| Formula | Symmetry | Case | Method | Remark | Result |
|---|---|---|---|---|---|
| BiNi2GaO6 | R3 | at 300 K | ML-r2SCAN+U | - | isotopically pure lattice thermal conductivity 10.5 W/(m K) |
| monoclinic Rb2Ce2PaS6 | C2/m | - | ML-r2SCAN+rVV10 | - | hole mass 48 m_e |
| orthorhombic Li7MgPa8Pd48 | Fmmm | - | ML-r²SCAN | - | plasma frequency 2.63 eV |
| tetragonal In2P3N7 | P-42_1m | (102) face | ML-r²SCAN | - | ionization energy 5.59 eV |
| monoclinic CrMgF | P2_1/c | neutral F vacancy, in the fluorine-rich limit | ML-r2SCAN+rVV10 | - | defect formation energy 5.34 eV |
| rhombohedral ScPt2Zn9 | R-3m | - | ML-r²SCAN | - | plasma frequency 3.73 eV |
| trigonal Si3N4(10-10) on top of V2GaC(0001), lattice match 2 | - | - | ML-r2SCAN+rVV10 | this method failed a lab check | work of separation 4.16 J/m² |
| Eu5Bi3S6O6 | P-1 | - | ML-r²SCAN | - | bulk modulus 62 GPa |
| Pd3N deposited on amorphous HfO2, interfacial oxygen 4.5 nm⁻² | - | - | ML-r²SCAN | a learned potential made the glass | unrelaxed work of separation 2.49 J/m² |
| rhombohedral Ni3Au2In2 | R-3m | - | ML-r²SCAN | - | plasma frequency 5.60 eV |
| trigonal BaCTeO6 | P-31c | - | ML-HSE06 | - | electronic permittivity 2.98 |
| tetragonal FrCdI3 | I4/mmm | (101) face, from the bulk band edges | ML-HSE06 | - | ionization energy 6.41 eV |
| orthorhombic VCoNi | Cmcm | one nickel and one cobalt atom with their lattice sites swapped, charge: 0 | ML-r²SCAN | - | energy to exchange two nearby atoms -0.05 eV |
| hexagonal sodium fluoride | P6_3/mmc | - | ML-r2SCAN+rVV10 | - | shear modulus 28.5 GPa |
| cubic Na2BiNbO6 | Fm-3m | (210) face | ML-r²SCAN | - | ionization energy 5.68 eV |
| cubic gold | Fm-3m | dilute solid solution of sulfur | ML-r²SCAN | - | heat of solution from its element 1.44 eV |
| Sb(0001) on top of Au(110) | - | - | ML-r2SCAN+rVV10 | this method failed a lab check | work of separation 1.30 J/m² |
| BP(001)/TaPd3 interface | - | - | ML-r²SCAN | - | interface energy 1.18 J/m² |
| a-Sb0.77As0.23 | - | - | an ML model of a learned potential | - | density 5.73 g/cm³ |
| monoclinic Hf3Ta2AlAsSi | P2_1/m | (010) face | ML-r²SCAN | - | work function 4.04 eV |
| trigonal Hf2ZrC3 | P-3m1 | - | ML-r²SCAN | - | shear modulus 188 GPa |
| Sb2Se3(101)/ScNbO4(110) heterostructure | - | - | ML-r2SCAN+rVV10 with HSE06 band edges | - | valence offset (film less substrate) 2.59 eV |
| ZnGeP2(110) on top of KLaO2(0001), lattice match 4 | - | - | ML-r2SCAN+rVV10 | this method failed a lab check | work of separation 0.33 J/m² |
| V2H on AlN(000-1) | - | - | ML-r²SCAN | - | interface energy 2.14 J/m² |